Estimated by a model fitted to DFT

alpha-Al2O3 in R-3c, Cd on Al's site next to S on O's site / surrogate HSE / E_bind for (Cd_Al-S_O)• from Cd_Al′ + S_O•• (energy cost of separating the pair): 1.57 eV
monoclinic HfO2 in P2_1/c, No. 14, (Cu_i–F_i) defect complex / surrogate HSE / E_bind for (Cu_i-F_i)′′ from Cu_i′ + F_i′ (energy cost of separating the pair): 0.22 eV
monoclinic ZrO2 in P2_1/c, No. 14, (Be_i–N_i) defect complex / estimated HSE / E_bind for n-type limit, EF = Ec (energy cost of separating the pair): 0.41 eV
cubic Y2O3 in Ia-3, In on Y's site next to N on O's site / ML-HSE / E_bind for (In_Y-N_O)′ from In_Y× + N_O′ (energy cost of separating the pair): 0.38 eV
wurtzite GaN in P63mc, Mg on Ga's site next to Y on Ga's site / ML-predicted HSE / E_bind for (Mg_Ga-Y_Ga)× from Mg_Ga× + Y_Ga× (energy cost of separating the pair): 0.08 eV
2H-WSe2 in P6_3/mmc, No. 194, (V_Se–Cr_i) defect complex / ML-HSE / E_bind for (V_Se-Cr_i)× from V_Se′ + Cr_i• (energy cost of separating the pair): 2.08 eV
4H-SiC in P6_3mc, No. 186, (Si_C–V_Si) defect complex / ML-estimated HSE / E_bind for n-type limit, EF = Ec (energy cost of separating the pair): 2.04 eV
BN in F-43m, Al on B's site next to Zr on B's site / ML-estimated HSE / E_bind for n-type limit, EF = Ec (energy cost of separating the pair): 0.49 eV
monoclinic Ga2O3, (Ti_Ga–Co_i) defect complex / ML-estimated HSE / E_bind for (Ti_Ga-Co_i)••• from Ti_Ga• + Co_i•• (energy cost of separating the pair): -0.93 eV
ZB GaAs, (Fe_Ga–Mg_Ga) defect complex / ML-predicted HSE / E_bind for (Fe_Ga-Mg_Ga)′′ from Fe_Ga′ + Mg_Ga′ (energy cost of separating the pair): -0.27 eV
α-quartz SiO2 in P3221, Hf on Si's site next to Li on Si's site / ML-predicted HSE / E_bind for (Hf_Si-Li_Si)′ from Hf_Si× + Li_Si′ (energy cost of separating the pair): 1.76 eV
diamond cubic Si in Fd-3m, No. 227, (Bi_Si–Co_i) defect complex / ML-estimated HSE / E_bind for (Bi_Si-Co_i)• from Bi_Si• + Co_i× (energy cost of separating the pair): -0.03 eV